1. Pb3Se4 (C2/m): ML-r²SCAN+rVV10 transverse sound speed 1.32 km/s